Machine-learning estimates, not calculations

In0.5Ga0.5As, with In and Ga in alternate (001) planes (the real alloy is mostly random), La-on-In substitution and a single Zn atom replacing Ga side by side | ML-predicted HSE06 | association energy for La_In(0) + Zn_Ga(-1) → La_In–Zn_Ga(-1) -0.02 eV
m-ZrO2, Zn_Zr substitutional defect next to an interstitial F atom | surrogate HSE06 | binding energy of the pair in charge state 0 1.35 eV
zinc-blende InP (space group F-43m), Cu interstitial next to a single Si atom replacing In | ML-HSE06 | binding energy at E_F = mid-gap -0.26 eV
zinc-blende GaP, W on Ga's site next to interstitial O | ML-HSE06 | binding energy (positive if they attract) (Fermi level at the conduction band's bottom) 0.33 eV
monoclinic HfO2, complex of an extra Li atom between lattice sites and Nb occupying one Hf site at nearest-neighbour separation | surrogate HSE06 | binding energy of the pair in charge state +2 -0.09 eV
HfZrO4 (space group Pc), 1NN complex of N substituting for O with Ca occupying one Zr site, an ordered alloy | ML-predicted HSE06 | binding energy (positive if they attract) (Ca_Zr(-2) + N_O(+4) → Ca_Zr–N_O(+2)) 2.13 eV
3C-SiC, Ca on C's site next to O on C's site | ML-predicted HSE06 | binding energy with the Fermi level at the valence band's top -0.28 eV
wurtzite BeO, interstitial C next to interstitial Na | surrogate HSE06 | fixed-charge binding energy (q = +1) 0.59 eV